Surrogate-model predictions

ferroelectric orthorhombic hafnium oxide, F–I defect pair (F_O–I_O) / ML-HSE06 / complex binding energy (energy cost of separating the pair) for E_F at the CBM 1.01 eV
4H-silicon carbide (P63mc), Be–Zn defect pair (Be_Si–Zn_Si) / ML-predicted HSE06 / complex binding energy (energy cost of separating the pair) for Be_Si′′ + Zn_Si′′ -> (Be_Si-Zn_Si)′′′′ -1.85 eV
monoclinic zirconia (P21/c), Al–Mn defect pair (Al_Zr–Mn_i) / estimated HSE06 / complex binding energy (energy cost of separating the pair) for Al_Zr′ + Mn_i× -> (Al_Zr-Mn_i)′ 0.64 eV